Surrogate-model predictions

Q: What does ML-predicted r2SCAN+rVV10 give for FeNi(101) on a DyH2(111) substrate?
A: The work of separation per unit area is 2.3 J/m^2.

Task: estimate the ML-predicted r2SCAN+rVV10 result for Mo3Ga(110) on a GaAs(110) substrate (remark: this method failed a lab check: work of separation).
Answer: work of separation per unit area 2.7 J/m^2

Task: estimate the ML-predicted r2SCAN+rVV10 result for TiW(111) [bcc (111)] on an YI3(0001) substrate (remark: this method failed a lab check: work of separation).
Answer: work of separation per unit area 0.7 J/m^2

Q: What does ML-predicted r2SCAN+rVV10 give for Hf(0001) on Ni2Si(210) (Co2Si structure) (remark: this method has passed no lab check, and failed one on pairs that react)?
A: The interface separation energy is 4.4 J/m^2.

Q: What does ML-predicted r2SCAN+rVV10 give for Nb(110) on a Si3Ge(112) [diamond structure (110)] substrate (remark: this method failed a lab check: work of separation)?
A: The work of separation per unit area is 3.6 J/m^2.

Task: estimate the ML-predicted r2SCAN+rVV10 result for LaB6(111) with a Ca(111) overlayer (remark: this method has passed no lab check, and failed one on pairs that react).
Answer: interface separation energy 1.6 J/m^2

Q: What does ML-predicted r2SCAN+rVV10 give for O-terminated PdCoO2(0001) with a Zn(0001) overlayer (remark: this method has passed no lab check, and failed one on pairs that react)?
A: The interface separation energy is 2.9 J/m^2.

Q: What does ML-predicted r2SCAN+rVV10 give for Ti3B4(001) on a V6Si5(011) substrate?
A: The work of separation per unit area is 3.6 J/m^2.

Task: estimate the ML-predicted r2SCAN+rVV10 result for PtSn(10-10) on a VTc(111) substrate.
Answer: work of separation per unit area 3.1 J/m^2

Q: What does ML-predicted r2SCAN+rVV10 give for Ru(0001) on YAlO3(010) (orthorhombic perovskite structure) (remark: this method failed a lab check: a work of adhesion's change between two substrates)?
A: The interface separation energy is 2.3 J/m^2.

Q: What does ML-predicted r2SCAN+rVV10 give for Ti3AlC(100) on a SmRh(100) substrate?
A: The work of separation per unit area is 4.2 J/m^2.

Task: estimate the ML-predicted r2SCAN+rVV10 result for FeAl6(100) on a tetragonal ZrO2(100) substrate (remark: this method failed a lab check: work of separation).
Answer: work of separation per unit area 2 J/m^2

Q: What does ML-predicted r2SCAN+rVV10 give for MoSi2(110) on a CoPt(001) substrate?
A: The work of separation per unit area is 4.4 J/m^2.

Task: estimate the ML-predicted r2SCAN+rVV10 result for AlB2(0001) on an AlAs(111)B substrate (remark: this method failed a lab check: work of separation).
Answer: work of separation per unit area 1.4 J/m^2

Task: estimate the ML-predicted r2SCAN+rVV10 result for Pnnm CrB4(100) on Amm2 BaTiO3(100) (remark: this method failed a lab check: work of separation).
Answer: work of separation per unit area 3.1 J/m^2

Q: What does ML-predicted r2SCAN+rVV10 give for MnPt(101) on an YMg(111) substrate?
A: The work of separation per unit area is 2.8 J/m^2.